SrMn2P2 in Pmmm | ML-r2SCAN+rVV10 | E$_f$: -1.0 eV atom⁻¹